Approximate values: calculated results with some random noise added.

For the interfacial segregation energy relative to bulk In<sub>0.5</sub>Ga<sub>0.5</sub>As for Sn substituting for Al, Ga or In at the In<sub>0.5</sub>Al<sub>0.5</sub>As/In<sub>0.5</sub>Ga<sub>0.5</sub>As(001) interface (1.44·10¹⁴ at./cm²), the approximate HSE06 hybrid DFT value is 0.0 eV.
Approximate HSE06 hybrid DFT predicts the dopant segregation energy (interface minus Si bulk) for Ga substituting for Ge or Si at the Si<sub>0.5</sub>Ge<sub>0.5</sub>/Si(111) heterointerface (1.95·10¹⁴ at./cm²) (remark: the alloy is an ordered stand-in) to be -0.31 eV.
For substitutional S on the As or P site at the In<sub>0.5</sub>Al<sub>0.5</sub>As/InP(001) heterointerface (1.43·10¹⁴ at./cm²), we find the approximate r2SCAN meta-GGA interfacial segregation energy relative to bulk InP to be about 0.00 eV.
With approximate r2SCAN meta-GGA, the dopant segregation energy (interface minus Si bulk) for the Ge/Si(001) heterojunction with B on an interfacial Ge or Si site (0.84·10¹⁴ at./cm²) is about -0.19 eV.
Note that the approximate r2SCAN meta-GGA dopant segregation energy (interface minus Si bulk) for interstitial F at the Si<sub>0.75</sub>Ge<sub>0.25</sub>/Si(001) interface (0.84·10¹⁴ at./cm²) (remark: the alloy is an ordered stand-in) is about -0.05 eV.
Our approximate r2SCAN meta-GGA estimate of the interfacial segregation energy relative to bulk InP for substitutional Sc on the Ga or In site at the In<sub>0.5</sub>Ga<sub>0.5</sub>As/InP(001) heterointerface (0.72·10¹⁴ at./cm²) is about -0.01 eV.
Applied to N substituting for Ge or Si at the interface of Ge grown on Si<sub>0.25</sub>Ge<sub>0.75</sub>(001) (1.59·10¹⁴ at./cm²) (remark: another sort of site lies lower; the alloy is an ordered stand-in), approximate HSE06 hybrid DFT gives the dopant segregation energy (interface minus Ge bulk) as -0.19 eV.
